Approximate values: calculated results with some random noise added.

For the hydrogen interstitial at the interface between In0.25Ga0.75N and the GaN(0001) substrate (impurity sheet density 2.85×10¹⁴ cm⁻²), the partition energy (inside In0.25Ga0.75N less inside GaN) expected from approximate DFT-HSE06 is about -0.59 eV.
What does approximate DFT-HSE06 give for the partition energy (inside In0.25Ga0.75As less inside GaAs) of germanium sitting on gallium or indium sites where the In0.25Ga0.75As layer meets the underlying GaAs(001) (impurity sheet density 1.56×10¹⁴ cm⁻²)? about 0.00 eV.
For the partition energy (inside Si0.5Ge0.5 less inside Si) for the Si0.5Ge0.5/Si(111) heterojunction with Tl on an interfacial Ge or Si site (impurity sheet density 1.95×10¹⁴ cm⁻²) (remark: the alloy is an ordered stand-in), the approximate DFT-r2SCAN value is about -0.13 eV.
The predicted partition energy (inside In0.5Ga0.5P less inside GaAs) for cadmium sitting on gallium or indium sites where the In0.5Ga0.5P layer meets the underlying GaAs(001) (impurity sheet density 1.56×10¹⁴ cm⁻²), using approximate DFT-r2SCAN, is -0.01 eV.
The approximate DFT-HSE06 data give the partition energy (inside Al0.25Ga0.75N less inside GaN) for Se in place of N at the interface of Al0.25Ga0.75N on GaN(0001) (2.85×10¹⁴ per cm²) as 0.15 eV.
At the approximate DFT-r2SCAN level, the partition energy (inside Ge less inside Si0.25Ge0.75) for Ge on (001)-oriented Si0.25Ge0.75 with Sn occupying Ge or Si lattice sites at the interface (impurity sheet density 1.59×10¹⁴ cm⁻²) (remark: the alloy is an ordered stand-in) is about 0.04 eV.
Based on approximate DFT-HSE06, the partition energy (inside In0.5Ga0.5As less inside InP) for antimony sitting on arsenic or phosphorus sites where the In0.5Ga0.5As layer meets the underlying InP(001) (impurity sheet density 1.43×10¹⁴ cm⁻²) is estimated at about -0.17 eV.
With the approximate DFT-r2SCAN functional, the partition energy (inside Si0.5Ge0.5 less inside Ge) for Sb_Ge or Sb_Si at the Si0.5Ge0.5/Ge(001) heterointerface (impurity sheet density 1.55×10¹⁴ cm⁻²) (remark: the alloy is an ordered stand-in) works out to -0.2 eV.
Method: approximate DFT-r2SCAN; property: partition energy (inside Si0.5Ge0.5 less inside Si); structure: the Si0.5Ge0.5/Si(001) interface containing Li interstitials (impurity sheet density 1.69×10¹⁴ cm⁻²) (remark: the alloy is an ordered stand-in); value: -0.1 eV.
If you need the partition energy (inside Si0.5Ge0.5 less inside Si) for the Si0.5Ge0.5/Si(001) interface containing Li interstitials (impurity sheet density 1.69×10¹⁴ cm⁻²) (remark: the alloy is an ordered stand-in), approximate DFT-r2SCAN gives -0.1 eV.
Approximate DFT-r2SCAN puts the partition energy (inside Ge less inside Si) for interstitial Li at the Ge/Si(110) interface (impurity sheet density 1.59×10¹⁴ cm⁻²) at about -0.10 eV.
Within approximate DFT-r2SCAN, the partition energy (inside In0.5Al0.5As less inside InP) for zinc sitting on aluminum or indium sites where the In0.5Al0.5As layer meets the underlying InP(001) (impurity sheet density 1.43×10¹⁴ cm⁻²) comes to -0.13 eV.
If you need the partition energy (inside Si less inside Si0.75Ge0.25) for the Si/Si0.75Ge0.25(001) heterostructure with Al replacing an interfacial Ge or Si atom (impurity sheet density 1.66×10¹⁴ cm⁻²) (remark: the alloy is an ordered stand-in), approximate DFT-HSE06 gives about 0.2 eV.
The predicted partition energy (inside Ge less inside Si) for Ga incorporated on Ge or Si sites at the boundary between the Ge layer and the underlying Si(110) (impurity sheet density 1.59×10¹⁴ cm⁻²), using approximate DFT-HSE06, is -0.53 eV.
Approximate DFT-r2SCAN predicts the partition energy (inside In0.25Ga0.75N less inside GaN) for the hydrogen interstitial at the interface between In0.25Ga0.75N and the GaN(0001) substrate (impurity sheet density 2.85×10¹⁴ cm⁻²) to be -0.63 eV.
Note on gallium sitting on aluminum or indium sites where the In0.5Al0.5As layer meets the underlying InP(001) (impurity sheet density 1.43×10¹⁴ cm⁻²): partition energy (inside In0.5Al0.5As less inside InP) with approximate DFT-HSE06 is about 0.03 eV.
The predicted partition energy (inside Al0.25Ga0.75N less inside GaN) for the chlorine interstitial at the interface between Al0.25Ga0.75N and the GaN(0001) substrate (impurity sheet density 2.85×10¹⁴ cm⁻²) (remark: a nearly equal site gives another shift), using approximate DFT-r2SCAN, is -0.02 eV.
